These notes report only estimates from a machine-learned model of what the named methods would give, not calculations or measurements. Some random noise has been added.

For Sn(100) in contact with LaOBr(001) (matlockite structure) across an interface containing 2.9 atoms of B per square nanometre (remark: this method failed a lab check: a work of adhesion's change between two substrates), the relaxed work of separation (cost per unit area of detaching the film, with the impurity on the more favourable face) expected from surrogate r2SCAN+rVV10 is about 0.32 J/m2.
Here the association energy (energy released on pairing, with all species neutral) for F occupying one P site and a single Zn interstitial side by side in zinc-blende InP is given by surrogate HSE06 as 1.49 eV.
Here the pair binding energy (neutral charge states, negative if unbound) for the 1NN complex of an extra Hf atom between lattice sites with P at a site normally held by Se in zinc-blende ZnSe is given by surrogate HSE06 as 2.95 eV.
Question: For a layer of Os(0001) on a substrate of B-type pentoxide-type Nb2O5(111) with Zr at 7.9 atoms per nm² sandwiched between them (remark: this method failed a lab check: a work of adhesion's change between two substrates), what is the relaxed film-substrate work of separation in surrogate r2SCAN+rVV10? Answer: about 3.36 J/m².
